Estimates for ideal, clean interfaces

crystal; theory; work of separation [J/m²]
tetragonal CoGa3 (111)/hexagonal TaB2 (10-11) interface; surrogate r²SCAN+rVV10; 2.16
Cmce CoGe2(111) on I4/mcm Cr5B3(001); surrogate r²SCAN+rVV10; 4.68